| formula | symmetry | system | theory | remark | result |
|---|---|---|---|---|---|
| Zr3O5(O2) | P21/c | Zr and O on each other's sites, charge: 0 | ML-r²SCAN | - | energy to exchange two nearby atoms 9.15 eV |
| a-ZnO–In2O3–La2O3–ZrO2 (47.3 mol% ZnO, 21.6 mol% In2O3, 13.5 mol% La2O3, 17.6 mol% ZrO2) | - | - | ML-r²SCAN | a learned potential made the glass | static dielectric constant 18.7 |
| Cd2Cu2Sr2Se5 | C2/m | - | ML-r²SCAN | - | static permittivity 14.8 |
| Ge(100) covered by LuSi | - | - | ML-r²SCAN | - | interface energy 0.31 J/m² |
| ZnGeP2 | I-42d | P_Zn center | ML-HSE | further charges may be stable | transition level above valence band (+1/0) 1.17 eV |
| a-Si0.74Al0.23La0.03O0.95N0.61 | - | - | ML-r²SCAN | a learned potential made the glass | static dielectric constant 7.41 |
| InAsSe | Pm | interstitial H | an ML model of the study of a defect (r2SCAN+rVV10, against HSE06's band edges) | further charges may be stable | defect's formation energy in mid-gap, under the growth that favours it 1.33 eV |
| AgCu | Pm-3m | - | ML-r²SCAN | - | estimated band gap 0.00 eV |